AgBaIn4Pd2 [R-3m]
functional: ML-DFT-r2SCAN
cohesion energy: 3.30 eV atom⁻¹